Estimated by a model fitted to DFT

| Crystal | Method | Remark | Ideal work of separation (W_sep) [J m-2] |
|---|---|---|---|
| CoSn(20-21) on a LaZn(110) substrate | ML-predicted r2SCAN+rVV10 | - | 2.4 |
| HfIr3(100) on a Pt3Si(110) substrate | ML-predicted r2SCAN+rVV10 | - | 4.95 |
| I41/amd Mo2N(001) on Pmna PdP2O6(010) | ML-predicted r2SCAN+rVV10 | this method failed a lab check: work of separation | 1.57 |
| LaSb(100) on a Na2Se(110) substrate | ML-predicted r2SCAN+rVV10 | this method failed a lab check: work of separation | 0.75 |